Estimated by a model fitted to DFT

Formula, Theory, Work of separation [J/m²]
rock-salt NdTe(100) grown on fcc Co(110), ML-estimated r2SCAN+rVV10, 2.2
hexagonal NiSb(10-11) grown on orthorhombic ScGe(010), ML-estimated r2SCAN+rVV10, 2.4